Estimates, from a fitted model

For each compound: ML-estimated band gap [eV]; ML-estimated static dielectric constant; ML-estimated Debye temperature [K]; ML-estimated bulk modulus B [gigapascals]
TbZn3Sn3As7 = 0.60 17.4 262 65
ScSeS = 1.34 15.0 313 63
RbK0.15Na2.85SnO4 = 3.52 7.9 319 47
orthorhombic K7TaSb0.1As3.9 [Pmn2_1, No. 31] = 1.22 9.7 175 18
CsBaAs0.6Sb0.4S4 = 2.69 9.7 170 21
Sn0.41Ca0.59Se = 1.35 30.9 246 47
Li0.95Ag0.05AlS2 = 4.50 7.0 398 49
InAs0.69P0.31 = 0.64 14.3 258 61
CsEuSe2 = 1.59 10.0 164 34
RbZn2B3S7 = 3.45 7.1 256 24
NbO0.89N0.97Cl0.03 = 2.08 30.7 585 280
ZrS1.9Se0.1 = 1.70 30.9 274 39
CaCe0.9Y0.1O2.925 = 3.74 21.5 452 120
SiPdS3 = 2.04 7.8 226 26
P2Ge = 1.47 15.3 346 42
Cu1.92Fe0.0012N0.1188O0.96 = 2.44 7.6 201 100
Cu0.53Pb0.54Cr1.7425Ga0.3075S4 = 1.11 16.0 306 80
In2Au3Se6.3O0.7I = 1.18 15.7 138 29
Ru0.95Pt0.05S2 = 1.31 17.1 526 190
tetragonal Li2Sc4O7 [I4_1cd, No. 110] = 5.71 16.6 664 120
Cu2ZnSnS0.6Se3.4 = 1.10 12.8 254 63
CuIr2O4 = 0.74 11.3 298 180
cubic Cs2NaBiBr3.64I2.36 [Fm-3m, No. 225] = 2.27 10.7 123 14
KSb5Se8 = 1.13 57 170 27
Cs2CdI3.68F0.32 = 3.72 6.4 96.2 11
Ce3Pd4PtS11 = 0.90 17.2 261 74
AgBiSe1.6S0.2O0.2 = 0.62 98 172 57
SnTeS = 0.92 18.9 175 29
TeMoNCl4F5 = 2.85 6.4 162 12
orthorhombic K4BaSb2S8 [Ibam, No. 72] = 2.56 9.7 192 19
K2Cd3O4 = 2.43 11.3 278 64
CsB8.28Ca0.72O14 = 6.45 5.4 461 47